Values estimated by a neural network for possibly hypothetical materials:

W2Mo6Cr (space group P-3m1) | ML-r2SCAN | transverse sound speed 3.29 km/s
Pu6SnF12 (space group R-3, #148) | ML-r2SCAN | resistivity times mean free path 152 ×10⁻¹⁶ Ω m²